Estimated by a model fitted to DFT

R-3m Ti5Al2C3(0001) on F-43m ZnS(100) by surrogate r2SCAN+rVV10 (remark: this method failed a lab check: work of separation) → W_sep 2.96 J/m²
tetragonal Ta2Si(112) on top of TiSi2(010) [Fddd] by surrogate r2SCAN+rVV10 → W_sep 4.63 J/m²
monoclinic Al2O3(100) on top of hexagonal InGaO3(11-20) by surrogate r2SCAN+rVV10 → W_sep 1.23 J/m²
monoclinic YNbO4(010) on top of orthorhombic Ca2Sn(001) by surrogate r2SCAN+rVV10 → W_sep 1.04 J/m²
cubic NdTe(100) on top of cubic ErNiSb(110) by surrogate r2SCAN+rVV10 (remark: this method failed a lab check: work of separation) → W_sep 1.43 J/m²
cubic Ag(100) on top of tetragonal Ga2AsP(100) [zincblende (110)] by surrogate r2SCAN+rVV10 (remark: this method failed a lab check: work of separation) → W_sep 1.26 J/m²
orthorhombic PdGe(011) on top of orthorhombic Ru2Si(100) by surrogate r2SCAN+rVV10 → W_sep 3.43 J/m²
orthorhombic Pd2B(101) on top of tetragonal ZrO2(100) by surrogate r2SCAN+rVV10 (remark: this method failed a lab check: work of separation) → W_sep 1.14 J/m²
Pnma SrNbO3(100) on Pm-3m NiAl(110) by surrogate r2SCAN+rVV10 → W_sep 2.2 J/m²
tetragonal W2B(101) on top of orthorhombic Zr2Se(100) by surrogate r2SCAN+rVV10 → W_sep 3.15 J/m²
P63/mmc Er(10-10) on P4132 Mo3Al2C(100) by surrogate r2SCAN+rVV10 → W_sep 3.79 J/m²
cubic NaBr(100) on top of cubic RbCaF3(100) by surrogate r2SCAN+rVV10 → W_sep 0.38 J/m²
cubic GaAs(111)B on top of monoclinic PbTi3O7(001) by surrogate r2SCAN+rVV10 → W_sep 1.11 J/m²
Pm-3m TaIr3(111) on P63/mmc Cr2AlC(0001) by surrogate r2SCAN+rVV10 → W_sep 6.37 J/m²
cubic SiGe(110) on top of tetragonal NdOCl(001) by surrogate r2SCAN+rVV10 → W_sep 0.35 J/m²
Os(0001)/layered boron nitride-structured BN(0001) interface by surrogate r2SCAN+rVV10 (remark: this method failed its lab check) → W_sep 0.5 J/m²